Estimated by a model fitted to DFT

{"compound": "hafnon, HfSiO4", "system": "nearest-neighbor pair of Cd in place of one Si atom and a C atom occupying an O site", "method": "ML-HSE06", "binding energy for all-neutral constituents [eV]": 6.08}
{"compound": "InGaZnO4", "space_group": "P2/m", "system": "Se in place of one O atom paired with interstitial Fe, an ordered alloy", "method": "ML-HSE06", "equilibrium binding energy at mid-gap [eV]": 0.31}
{"compound": "monoclinic HfO2", "space_group": "P21/c", "system": "K on Hf's site next to Y on Hf's site", "method": "ML-HSE06", "remark": "shallow levels aren't counted", "E(+1/0) − E_VBM [eV]": 0.44}
{"compound": "SiGe, ordered as zinc blende (the real alloy is random)", "system": "interstitial C beside Be replacing a Ge atom", "method": "ML-predicted HSE06", "fixed-charge binding energy (q = -1) [eV]": 1.62}
{"compound": "wurtzite BeO", "system": "nearest-neighbor pair of an extra, interstitial Cu atom and Hf at a Be site", "method": "estimated HSE06", "remark": "shallow levels aren't counted", "(+1/0) level measured from the valence band maximum [eV]": 7.14}
{"compound": "B1 MgO", "system": "single Zn atom replacing Mg and Sn at a site normally held by Mg side by side", "method": "surrogate HSE06", "remark": "shallow levels aren't counted", "+3/+2 ionization level above the VBM [eV]": 0.08}
{"compound": "wurtzite GaN", "system": "Mo_Ga-V_N pair", "method": "ML-predicted HSE06", "remark": "shallow levels aren't counted", "+4/+3 charge-state transition energy above the VBM [eV]": 0.24}
{"compound": "zinc-blende BAs", "system": "Mn occupying one B site immediately neighbouring S on the As sublattice", "method": "ML-estimated HSE06", "binding energy, neutral complex from neutral partners [eV]": 0.7}